| Formula | Space group | System | Functional | Remark | Result |
|---|---|---|---|---|---|
| rutile IrO₂(110)/tetragonal InGaP₂(112) [zincblende (110)] interface | - | - | ML-r2SCAN+rVV10 | this method failed a lab check | W_sep 2.14 J m-2 |
| IrZn₄C₃ | P3̄m1, no. 164 | (0001) face | ML-r2SCAN meta-GGA | - | γ_surf 0.50 J m-2 |
| In₀.₂₅Al₀.₆₂₅Ga₀.₁₂₅Sb/In₀.₆₂₅Al₀.₀₆₂₅Ga₀.₃₁₂₅As heterojunction on GaSb(001) | - | - | ML-HSE06 with spin–orbit coupling | this method failed a lab check | CBO (In₀.₆₂₅Al₀.₀₆₂₅Ga₀.₃₁₂₅As relative to In₀.₂₅Al₀.₆₂₅Ga₀.₁₂₅Sb) -1.29 eV |
| YErTiO₅ | Pnma, no. 62 | - | ML-r2SCAN, with HSE06's ε∞ | - | static εr 16.0 |
| HoZr₃Ir₂ | Fd3̄m, no. 227 | - | ML-r2SCAN meta-GGA | - | ΔEf -0.75 eV/atom |
| BaGdCu₂O₅ | P4/mmm, no. 123 | - | ML-HSE06 hybrid DFT | - | estimated band-gap energy 0.00 eV |
| V | Im-3m | dilute Al solute | ML-r2SCAN meta-GGA | - | ΔH_sol (elemental solute reference) -0.75 eV |
| monolayer phosphorene on NbSe2 | - | - | ML-r2SCAN+rVV10 with HSE06 band edges | this method failed a lab check | n-SBH 1.33 eV |